At the ML-DFT (r2SCAN) level, VNi₁₅Al₄ in #83 shows an elastic constant (C11) of 301 GPa.
At the ML-DFT (r2SCAN) level, Ti₃Zr₃ZnBi₂ in #189 shows an elastic constant (C11) of 184 GPa.
At the ML-DFT (r2SCAN) level, La₇Se₄C₉ in #12 shows an elastic constant (C11) of 132 GPa.
According to ML-DFT (r2SCAN), Sr₂CrN₃ in #36 has an elastic constant (C11) of 150 GPa.